# Output of a DFT surrogate (not calculations)

Ba$_5$As$_3$F [I4/mcm] by ML-hybrid DFT (HSE06) → estimated VBM–CBM gap 1.22 eV
amorphous As-Se-Ge (34 at.% Se and 32 at.% Ge, balance As) by ML-r2SCAN with HSE06's shift (remark: a learned potential made the glass; this method failed a lab check) → estimated Tauc gap energy E$_T$ 0.90 eV
LaScO3/KTaO3 on LaAl0.5Y0.5O3(001) by an ML model of a dielectric-dependent hybrid with spin–orbit coupling (remark: this method failed a lab check) → conduction band offset E$_c$(KTaO$_3$) − E$_c$(LaScO$_3$) -2.54 eV
amorphous Hf51Al21P21Mg7 oxide by ML-r2SCAN with HSE06's shift (remark: a learned potential made the glass; this method failed a lab check) → estimated Tauc gap energy E$_T$ 5.91 eV
Hg3Zn4Se7 [Pccn] by ML-DFT (r2SCAN) → high-frequency dielectric constant ε$_∞$ (r2SCAN) 8.1
MnFeB2 [I41md] by ML-DFT (r2SCAN) → average linear thermal expansion coefficient at 300 K 7.4 10⁻⁶/K
Cd(10$\bar{1}$0)/ZrNCl monolayer contact by ML-r2SCAN+rVV10 with HSE06 band edges (remark: this method failed a lab check) → E$_c$ − E$_F$ at the interface 0.16 eV
LaNiGe$_3$ [Cmmm], (131) facet by an ML model of the study of adsorption in HSE06+D4 (starting from r2SCAN's structures) → adsorption energy ΔE_O calculated with HSE06+D4 -0.80 eV
Rb$_3$AuS$_2$ [Ibam], (011) facet by ML-DFT (r2SCAN) → surface energy per unit area 0.25 J m-2
BaRhSi4 [C2/m] by ML-DFT (r2SCAN) → E$_f$ -0.45 eV/atom
Zr2Sc2Ga2PdPt [I4/mmm] by ML-DFT (r2SCAN) → plasma frequency 3.28 eV
SrLaInO$_4$ [Pca2$_1$], migration of the oxygen vacancy, ion charge: 1, path: the easiest by ML-HSE06 on a learned potential's paths → diffusion energy barrier 0.48 eV
HgBi$_2$O$_4$ [Fd$\bar{3}$m] by ML-r2SCAN+rVV10 (remark: without LO-TO splitting) → highest phonon wavenumber at q = 0 (without LO–TO splitting) 558 cm^-1
TlAlMo$_2$O$_8$ [P$\bar{3}$m1] by ML-DFT (r2SCAN) → low-frequency dielectric constant 9.0
double-layer V$_3$Te$_8$ by ML-r2SCAN+rVV10 (remark: this method failed a lab check) → interlayer separation energy 0.366 J m-2
Ga$_6$Ni$_3$Te$_3$Pb [Cmcm] by ML-DFT (r2SCAN) → intrinsic resistivity at 300 K 50 μΩ·cm
YGa$_3$SCl$_{10}$ [P2$_1$] by ML-r2SCAN+D4 → estimated VBM–CBM gap 4.23 eV
ZnGa$_2$SnP$_4$ [P$\bar{4}$2m] by ML-DFT (r2SCAN) → effective mass of a hole (m*$_h$) 0.43 mₑ
a-SiO$_2$/(Y,Pm)O$_x$/a-HfO$_2$ (Y:Pm = 75:25 in the interlayer) by ML-DFT (r2SCAN) (remark: a learned potential made the glass; this method failed a lab check; the HfO2 is largely crystalline) → gate threshold voltage shift -0.435 V
face-centered cubic Rh, molybdenum dissolved at low concentration by ML-DFT (r2SCAN) → enthalpy of dissolution of the solute from its elemental form -1.04 eV
amorphous Nb92Mg8 oxide by ML-r2SCAN with HSE06's shift (remark: a learned potential made the glass; this method failed a lab check) → estimated Tauc gap energy E$_T$ 4.17 eV
amorphous Ge42Te58 by an ML model of a learned potential → volumetric mass density 5.45 g/cc
β-Al$_{0.75}$Ga$_{1.25}$O$_3$/β-Al$_{0.75}$In$_{0.25}$GaO$_3$ interface on a (010) β-Ga$_2$O$_3$ substrate by an ML model of a dielectric-dependent hybrid with spin–orbit coupling (remark: this method failed a lab check) → conduction band offset E$_c$(β-Al$_{0.75}$In$_{0.25}$GaO$_3$) − E$_c$(β-Al$_{0.75}$Ga$_{1.25}$O$_3$) -0.26 eV
ZnPtTeO$_6$ [P$\bar{3}$1c] by ML-DFT (r2SCAN) → optical dielectric constant 5.20